Estimated by a model fitted to DFT

Within estimated hybrid DFT (HSE06), Mo on Hf's site next to a vacancy of O in HfO2 [Pca21] (remark: shallow levels aren't counted) is found to have an ε(−4/−6) − Ev of 5.89 eV.